Estimated by a model fitted to DFT

Compound; Functional; Remark; Result
Rb2HgO2 (001) [I4/mmm] on InGaAs2 (001) [P-4m2] [zincblende (100)]; ML-estimated r²SCAN+rVV10; -; ideal work of separation (W_sep) 0.6 J/m2
GaPO4 (0001) [P3_121] on SrCaSi (001) [Pnma]; ML-estimated r²SCAN+rVV10; -; ideal work of separation (W_sep) 2.9 J/m2
P6222 NbGe2(0001) on R-3m KLaO2(0001); ML-estimated r²SCAN+rVV10; this method failed a lab check: work of separation; ideal work of separation (W_sep) 0.4 J/m2
NiGe (001) [Pnma] on MoGe2 (101) [Pnma]; ML-estimated r²SCAN+rVV10; -; ideal work of separation (W_sep) 3.3 J/m2
TaSe3 (001) [P2_1/m] on NiB (110) [Cmcm]; ML-estimated r²SCAN+rVV10; -; ideal work of separation (W_sep) 1.4 J/m2
film of Hf (0001) on O-terminated PtCoO2 (0001); ML-estimated r²SCAN+rVV10; this method has passed no lab check, and failed one on pairs that react; separation work 5.9 J/m2
Ta2Ni (211) [I4/mcm] on HoRh (110) [Pm-3m]; ML-estimated r²SCAN+rVV10; -; ideal work of separation (W_sep) 3.7 J/m2
V2C (010) [Pbcn] on Al (111) [Fm-3m]; ML-estimated r²SCAN+rVV10; -; ideal work of separation (W_sep) 3.6 J/m2
film of Be (0001) on NbSi2 (11−21); ML-estimated r²SCAN+rVV10; this method has passed no lab check, and failed one on pairs that react; separation work 2.9 J/m2
LaCuO3 (01-12) [R-3c] on W2B (001) [I4/mcm]; ML-estimated r²SCAN+rVV10; -; ideal work of separation (W_sep) 6.5 J/m2
P63/mmc Zn(0001) on Fd-3m Bi2Ru2O7(111); ML-estimated r²SCAN+rVV10; -; ideal work of separation (W_sep) 1.3 J/m2
Rb2Se (111) [Fm-3m] on HfSe2 (0001) [P-3m1]; ML-estimated r²SCAN+rVV10; -; ideal work of separation (W_sep) 0.2 J/m2
NdS (100) [Fm-3m] on Au (111) [Fm-3m]; ML-estimated r²SCAN+rVV10; -; ideal work of separation (W_sep) 1.8 J/m2
ScNi2 (100) [Fd-3m] on NiAs (10-10) [P6_3/mmc]; ML-estimated r²SCAN+rVV10; -; ideal work of separation (W_sep) 3.6 J/m2
V3Sb (111) [Pm-3n] on Ti3InN (111) [Pm-3m]; ML-estimated r²SCAN+rVV10; -; ideal work of separation (W_sep) 3.6 J/m2
I4/mmm In(101) on Im-3m Ra(110); ML-estimated r²SCAN+rVV10; -; ideal work of separation (W_sep) 1.3 J/m2